crystal & space group & theory & hole effective mass mh* [m_0] \\
\hline
LiInTeSe & I212121 & ML-r2SCAN+rVV10 & 0.70 \\
K2Li2FeO4 & P-1 & ML-r2SCAN+U & 11.1 \\
CaBiCuS3 & P2_1/m & ML-DFT (r2SCAN) & 1.66 \\
Ca3H5At & Cmcm & ML-DFT (r2SCAN) & 0.60 \\